Surrogate-model predictions

{"compound": "θ-Al2O3", "space_group": "C2/m", "system": "F on O's site next to Y on Al's site", "method": "ML-HSE06", "binding energy (positive if they attract) (Fermi level at the valence band's top) [eV]": 0.12}
{"compound": "zinc-blende AlAs", "space_group": "F-43m", "system": "Hf on Al's site next to interstitial Li", "method": "ML-estimated HSE06", "binding energy (positive if they attract) (Hf_Al(0) + Li_i(+1) → Hf_Al–Li_i(+1)) [eV]": 0.16}
{"compound": "C-type scandium(III) oxide", "system": "complex of oxygen-site carbon and a cobalt interstitial defect", "method": "ML-estimated HSE06", "remark": "shallow levels aren't counted", "transition level below conduction band (+3/+2) [eV]": 3.22}
{"compound": "ZrO2", "space_group": "P42/nmc", "system": "Te migration by the vacancy mechanism, tetragonal, on O's site, paired with a vacancy of O, charge +2", "method": "ML-estimated r2SCAN", "migration barrier [eV]": 2.42}
{"compound": "gallium antimonide", "system": "complex of gallium-site scandium and a nitrogen interstitial defect", "method": "ML-HSE06", "remark": "shallow levels aren't counted", "transition level above valence band (+1/-1) [eV]": 0.16}
{"compound": "diamond (carbon)", "system": "complex of titanium on a lattice site and vanadium on a lattice site", "method": "ML-estimated HSE06", "binding energy (positive if they attract) (Ti_C(+1) + vanadium_C(+1) → Ti_C–vanadium_C(+2)) [eV]": 1.01}
{"compound": "zircon-type hafnium orthosilicate", "system": "complex of silicon-site arsenic and silicon-site phosphorus", "method": "ML-HSE06", "binding energy (positive if they attract) (As_Si(-1) + P_Si(-1) → As_Si–P_Si(-2)) [eV]": 0.27}
{"compound": "germanium", "system": "complex of aluminum on a lattice site and zinc on a lattice site", "method": "surrogate HSE06", "binding energy (positive if they attract) (Fermi level at the conduction band's bottom) [eV]": -0.93}
{"compound": "In2O3", "space_group": "Ia-3", "system": "N migration by the interstitial mechanism, bixbyite, charge -3", "method": "ML-predicted r2SCAN", "migration barrier [eV]": 2.09}
{"compound": "α-quartz germanium oxide", "system": "complex of a carbon interstitial defect and a sodium interstitial defect", "method": "ML-HSE06", "remark": "shallow levels aren't counted", "transition level above valence band (+3/+2) [eV]": 2.41}
{"compound": "diamond cubic Si", "space_group": "Fd-3m", "system": "As on Si's site next to interstitial Fe", "method": "surrogate HSE06", "binding energy (positive if they attract) (As_Si(+1) + Fe_i(0) + e⁻ → As_Si–Fe_i(0)) [eV]": 0.09}
{"compound": "monoclinic hafnium dioxide", "system": "complex of a vacant oxygen site and a nickel interstitial defect", "method": "estimated HSE06", "binding energy (positive if they attract) (v_O(-1) + Ni_i(0) → v_O–Ni_i(-1)) [eV]": 1.43}
{"compound": "2H-WS2", "space_group": "P63/mmc", "system": "N on S's site next to interstitial vanadium (V, which isn't a vacancy)", "method": "estimated HSE06", "binding energy (positive if they attract) (N_S(-1) + vanadium_i(+1) → N_S–vanadium_i(0)) [eV]": 1.17}
{"compound": "rutile stannic oxide", "system": "complex of tin-site arsenic and oxygen-site carbon", "method": "estimated HSE06", "remark": "shallow levels aren't counted", "transition level above valence band (+5/+3) [eV]": 1.35}
{"compound": "bixbyite yttrium(III) oxide", "system": "Pᵢ diffusion, q=+1", "method": "ML-estimated HSE06", "migration barrier [eV]": 1.48}
{"compound": "2H-MoS2", "space_group": "P63/mmc", "system": "Fe on Mo's site next to Li on Mo's site", "method": "ML-HSE06", "remark": "shallow levels aren't counted", "transition level above valence band (-2/-3) [eV]": 1.15}